These calculated values have been blurred a little, so none is exact

approximate HSE06 gives C on Si's site next to F on C's site in 4H-SiC a thermodynamic +2/+1 level above the valence band of 1.65 eV.
approximate HSE06 gives the In_Hf-V_O complex in monoclinic HfO2 a +2/+1 thermodynamic level below the CBM of 5.28 eV.